* calcium aluminum fluoride (Ca2Al5F19) (P2_1/m), V_F: ML-r2SCAN with HSE06 band edges (remark: further charges may be stable) donor level (+1/0) above E_v 7.5 eV
* Sc-Mn-Zn compound Sc7Mn7Zn3 (P3m1): ML-DFT (r2SCAN) room-temperature resistivity 145 uOhm cm
* amorphous Ta0.56B0.27Si0.17O2.145: ML-r2SCAN+rVV10 (remark: a learned potential made the glass) density ρ 5.4 g/cm^3
* amorphous Ga0.11Te0.37Se0.52: ML-r2SCAN+D3 (remark: a learned potential made the glass) formation energy -0.1 eV per atom
* Pt-Au-Bi compound Pt2AuBi (P6_3/mmc): ML-DFT (r2SCAN) heat of formation -0.1 eV per atom
* CaZrTi3Al2O12 (P-1): ML-PBE0 ε_inf 4.0
* YScCCl2 (P21/m): ML-G0W0 with spin-orbit coupling predicted E_g 2.0 eV
* Sr-Y-Pt-Ga compound SrYPt2Ga2 (C2/m): ML-DFT (r2SCAN) unscreened plasma frequency 3.9 eV
* Mn-Rh-Pd-Cd compound Mn4Rh3Pd2Cd3 (P4/mmm): ML-DFT (r2SCAN) unscreened plasma frequency 3.7 eV
* Ti3CrC4 (Pm-3m): ML-r2SCAN, from the Fermi surface ⟨ω_p⟩ 3.6 eV
* TiMnTl2NiO5 (F-43m): ML-hybrid DFT (HSE06) predicted E_g 2.3 eV
* americium nickel oxide (AmNiO3) (Pm-3m), (211) face: an ML model of the study of adsorption in HSE06+D4 (starting from r2SCAN's structures) E_ads of OH (HSE06+D4) 0.4 eV